compound, space group, method, result
Bi3InO7, C2221, ML-r2SCAN+U shifted to the HSE06 gap, energy at which direct absorption first reaches 10 per micrometre 0.65 eV
rhombohedral Sc8Al7CoPt5, R3m, ML-r2SCAN meta-GGA, C12 91 GPa